At the ML-DFT-r2SCAN level, In2N(110) surface in #58 shows a work function of 3.90 eV.